Estimates from a network trained on simulations for materials that may not exist (not calculations).

ML-r2SCAN gives tetragonal Ta3Ti4Si2Mo3C12 (No. 86) an E_f of -0.5 eV per atom. ML-r2SCAN gives triclinic KNd(SO4)2 (No. 2) an E_f of -2.3 eV per atom. ML-r2SCAN predicts that orthorhombic Sc4GaFe3Ag4 (No. 74) has an E_f of -0.2 eV per atom. ML-r2SCAN predicts that Zr6ScCu4Sn6Bi (I4/mmm) has an E_f of -0.5 eV per atom. ML-r2SCAN+rVV10 gives monoclinic BiNb2Te6 (No. 12) an E_f of -0.4 eV per atom. ML-r2SCAN+U gives double perovskite Sr2MnMoO6 (No. 14) an E_f of -2.7 eV per atom. ML-r2SCAN gives orthorhombic Rh2Zn (No. 71) an E_f of -0.2 eV per atom. ML-HSE06 gives rhombohedral ordered In1.875Al0.125O3 (No. 146) an E_f of -1.7 eV per atom. ML-r2SCAN gives rhombohedral Bi16Sc15MoO48 (No. 146) an E_f of -2.5 eV per atom. ML-r2SCAN predicts that MgAl3TiN5 (R3m) has an E_f of -1.5 eV per atom. ML-r2SCAN gives AlMg3Ag2 (Pmc21) an E_f of -0.1 eV per atom. ML-r2SCAN predicts that V2Si4O13 (P1) has an E_f of -2.8 eV per atom. ML-r2SCAN predicts that rhombohedral Ca12HfIn3Pd15Au3 (No. 146) has an E_f of -0.7 eV per atom. ML-r2SCAN predicts that orthorhombic YTiCo11 (No. 44) has an E_f of -0.1 eV per atom. ML-r2SCAN gives tetragonal PbMgTeO6 (No. 102) an E_f of -1.5 eV per atom. ML-r2SCAN+rVV10 gives PdIn2Sb3 (P2) an E_f of -0.2 eV per atom. ML-r2SCAN predicts that Ti8VMo3Al4 (Pmm2) has an E_f of -0.3 eV per atom. ML-r2SCAN+U+rVV10 predicts that monoclinic Cs3MgGe2Br9 (No. 4) has an E_f of -1.4 eV per atom. ML-r2SCAN predicts that SrCu2InAl (Imm2) has an E_f of -0.2 eV per atom. ML-r2SCAN+rVV10 predicts that monoclinic RbUOS2 (No. 11) has an E_f of -2.2 eV per atom. ML-r2SCAN predicts that orthorhombic Sr3Bi4Zn4 (No. 71) has an E_f of -0.5 eV per atom. ML-r2SCAN gives monoclinic Ag2Zr(BO3)2 (No. 12) an E_f of -2.2 eV per atom. ML-r2SCAN predicts that GaNbO2 (Pm) has an E_f of -2.0 eV per atom. ML-r2SCAN gives La3Lu5Rh4 (P4/mmm) an E_f of -0.6 eV per atom.